Machine-learning estimates (not first-principles results)

an ML model of the study of adsorption in HSE06 (starting from r²SCAN's structures) run on Pd5Au2Te in I4/mmm, (100)-oriented surface finished: adsorption energy E_ads of OH calculated with the HSE06 hybrid functional = 0.9 eV
ML-RPBE run on InAl2CrSe6 in C2/c, (010) surface finished: E_ad of H using RPBE = 0.2 eV
an ML model of the study of adsorption in HSE06+D4 (starting from r²SCAN's structures) run on Al2SnO5 in Pnnm, (211)-oriented surface finished: S* adsorption energy ΔE_ads (hybrid DFT, HSE06+D4) = 0.1 eV
ML-RPBE run on Pd2Zn2I in P6_3/mmc, (0001)-oriented surface finished: RPBE adsorption energy of CO = 0.0 eV
ML-RPBE run on Al2CP in P6_3/mmc, (10-10)-oriented surface finished: E_ad of N using RPBE = 0.0 eV
an ML model of the study of adsorption in HSE06 (starting from r²SCAN+rVV10's structures) run on Pt2Ga2Te5 in P6_3/mmc, (11-23)-oriented surface finished: HSE06-calculated hydrogen adsorption energy ΔE_H = -0.1 eV
ML-RPBE run on RuY in Pm-3m, (111) surface finished: E_ad of H using RPBE = -0.9 eV
ML-r2SCAN meta-GGA run on silver tetrathioarsenate in I-42m, (102)-oriented surface finished: DFT-r2SCAN adsorption energy of atomic hydrogen = 0.1 eV
ML-RPBE run on La2Zn2Ga2CoIr in C2/m, (211)-oriented surface finished: E_ad of N using RPBE = -0.6 eV
ML-RPBE run on Pa3Bi5S in Amm2, (001) surface finished: E_ad of H using RPBE = 0.0 eV
an ML model of the study of adsorption in HSE06 (starting from r²SCAN's structures) run on ScRh2Ga in P4/mmm, (103)-oriented surface finished: adsorption energy E_ads of COOH calculated with the HSE06 hybrid functional = -1.9 eV
an ML model of the study of adsorption in HSE06+D4 (starting from r²SCAN+rVV10's structures) run on Np2In4SnAu in Pnma, (230) surface finished: S* adsorption energy ΔE_ads (hybrid DFT, HSE06+D4) = -1.9 eV
ML-RPBE run on Zr4Ru5 in C2/m, (001)-oriented surface finished: RPBE adsorption energy of OOH = 2.1 eV
an ML model of the study of adsorption in HSE06+D4 (starting from r²SCAN's structures) run on Ge4Os3O14 in Cmmm, (100)-oriented surface finished: F* adsorption energy ΔE_ads (hybrid DFT, HSE06+D4) = 1.2 eV
an ML model of the study of adsorption in HSE06 (starting from r²SCAN's structures) run on Cs2Ir2Ag2GeSiAs2 in C2, (010)-oriented surface finished: HSE06-calculated carbon adsorption energy ΔE_C = 4.5 eV
ML-RPBE run on Hf4Zr6Fe9Cu5Os6 in R3m, (01-15)-oriented surface finished: E_ad of N using RPBE = -1.9 eV